## Th2N2S (space group P-3m1, no. 164), point defect V_N
ML-DD-RSH-CAM results
remark: further charges may be stable
ε(0/+1) − E_v: 2.44 eV

## Cs2Te2 (space group Pbam, no. 55), point defect Cs_i
ML-r2SCAN+rVV10 with HSE06 band edges results
remark: further charges may be stable
ε(0/+1) − E_v: 1.25 eV

## Ba2Sc2(B2O5)(BO3)2 (space group C2/c, no. 15), point defect La_O
ML-r2SCAN with HSE06 band edges results
remark: further charges may be stable
ε(0/+1) − E_v: 3.92 eV

## BaLa2ZnS5 (space group I4/mcm, no. 140), point defect La_Zn
ML-r2SCAN with HSE06 band edges results
remark: further charges may be stable
ε(0/+1) − E_v: 2.31 eV

## α-MgSO4, Sm dopant on a Mg site
ML-DD-RSH-CAM results
remark: further charges may be stable; 4f levels left out
ε(0/+1) − E_v: 7.28 eV

## Mg6SeS5 (space group C2/m, no. 12), point defect B_S
ML-r2SCAN with HSE06 band edges results
remark: further charges may be stable
ε(0/+1) − E_v: 1.17 eV

## MgHgCd2Se4 (space group I-42m, no. 121), point defect Ho_Hg
ML-HSE06 results
remark: further charges may be stable; 4f levels left out
ε(0/+1) − E_v: 1.62 eV

## Al2SiO5 (space group Pnnm, no. 58), point defect La_Al
ML-r2SCAN with HSE06 band edges results
remark: further charges may be stable
ε(0/+1) − E_v: 1.46 eV

## Ca3Al3NbSi2O14 (space group P321, no. 150), point defect H_i
ML-HSE06 results
remark: further charges may be stable
ε(0/+1) − E_v: 4.39 eV

## Hg3ZnS4 (space group P-43m), F on S's site
ML-r2SCAN+rVV10 with HSE06 band edges results
remark: further charges may be stable
ε(0/+1) − E_v: 1.02 eV

## alpha-gadolinium sesquisulfide, point defect Sb_S
ML-HSE06 results
remark: further charges may be stable
ε(0/+1) − E_v: 0.88 eV

## CsCuHfSe3 (space group Cmcm), Nb on Hf's site
ML-HSE06 results
remark: further charges may be stable
ε(0/+1) − E_v: 0.36 eV

## NbO(PO4) (space group P41212), O vacancy
ML-DD-RSH-CAM results
remark: further charges may be stable
ε(0/+1) − E_v: 5.15 eV

## Mg2HgZnSe4 (space group I-42m, no. 121), point defect Ga_Mg
ML-HSE06 results
remark: further charges may be stable
ε(0/+1) − E_v: 2.14 eV

## AgIn2PSe2 (space group I-4m2, no. 119), point defect H_i
ML-HSE06 results
remark: further charges may be stable
ε(0/+1) − E_v: 0.88 eV

## CaSn2F6 (space group P-1, no. 2), point defect La_Ca
ML-r2SCAN+rVV10 with HSE06 band edges results
remark: further charges may be stable
ε(0/+1) − E_v: 3.31 eV

## Ba2P2Se6 (barium hexaselenohypodiphosphate) (space group P21/c, no. 14), point defect Br_Se
ML-HSE06 results
remark: further charges may be stable
ε(0/+1) − E_v: 1.54 eV

## KAu3SnSi2Te6 (space group R3, no. 146), point defect Sn_Au
ML-r2SCAN+rVV10 with HSE06 band edges results
remark: further charges may be stable
ε(0/+1) − E_v: 0.85 eV

## BaSe (space group Fm-3m), interstitial Se
ML-HSE06 results
remark: further charges may be stable
ε(0/+1) − E_v: 0.33 eV

## Cu2HgGeSeS3 (space group Cm, no. 8), point defect Ni_Cu
ML-HSE06 results
remark: further charges may be stable
ε(0/+1) − E_v: 0.65 eV

## Mg3ZnSe4 (space group P-43m, no. 215), point defect Au_Zn
ML-HSE06 results
remark: further charges may be stable
ε(0/+1) − E_v: 0.39 eV

## GeAsSe (space group Pnna, no. 52), point defect P_Se
ML-r2SCAN+rVV10 with HSE06 band edges results
remark: further charges may be stable
ε(0/+1) − E_v: 0.67 eV

## SrZr(PO4)2 (space group P-1, no. 2), point defect Rh_Sr
ML-r2SCAN with HSE06 band edges results
remark: further charges may be stable
ε(0/+1) − E_v: 1.85 eV

## Ti2Pt2SnSi (space group Pm, no. 6), point defect As_Si
ML-r2SCAN with HSE06 band edges results
remark: further charges may be stable
ε(0/+1) − E_v: 1.32 eV